BL Ta$_{2}$AgSe$_{4}$ | ML-r2SCAN+rVV10 (remark: this method failed a lab check) | ideal work of separation: 0.40 J/m²
bilayer ZnSb2F12 | ML-r2SCAN+rVV10 (remark: this method failed a lab check) | ideal work of separation: 0.32 J/m²
BL InGeSe | ML-r2SCAN+rVV10 (remark: this method failed a lab check) | ideal work of separation: 0.25 J/m²
bilayer PtI2 | ML-r2SCAN+rVV10 (remark: this method failed a lab check) | ideal work of separation: 0.31 J/m²
bilayer NbBiSe2 | ML-r2SCAN+rVV10 (remark: this method failed a lab check) | ideal work of separation: 0.41 J/m²
bilayer MgBr2 | ML-r2SCAN+rVV10 (remark: this method failed a lab check) | ideal work of separation: 0.17 J/m²
BL Hf$_{2}$PTe$_{2}$ | ML-r2SCAN+rVV10 (remark: this method failed a lab check) | ideal work of separation: 0.36 J/m²
BL Zr$_{2}$AsTe$_{2}$ | ML-r2SCAN+rVV10 (remark: this method failed a lab check) | ideal work of separation: 0.36 J/m²
BL PtBr$_{2}$ | ML-r2SCAN+rVV10 (remark: this method failed a lab check) | ideal work of separation: 0.27 J/m²
BL VAgP$_{2}$Se$_{6}$ | ML-r2SCAN+rVV10 (remark: this method failed a lab check) | ideal work of separation: 0.26 J/m²
BL NbNi$_{2}$Te$_{3}$ | ML-r2SCAN+rVV10 (remark: this method failed a lab check) | ideal work of separation: 0.36 J/m²
bilayer Ta2O3 | ML-r2SCAN+rVV10 (remark: this method failed a lab check) | ideal work of separation: 0.43 J/m²
BL TaOsSe$_{4}$ | ML-r2SCAN+rVV10 (remark: this method failed a lab check) | ideal work of separation: 0.36 J/m²
bilayer TaAsO4 | ML-r2SCAN+rVV10 (remark: this method failed a lab check) | ideal work of separation: 0.41 J/m²
Sc$_{2}$GeI$_{2}$ homobilayer (parent space group 166) | ML-r2SCAN+rVV10 (remark: this method failed a lab check) | ideal work of separation: 0.25 J/m²
bilayer MnSe (group 194) | ML-r2SCAN+rVV10 (remark: this method failed a lab check) | ideal work of separation: 0.35 J/m²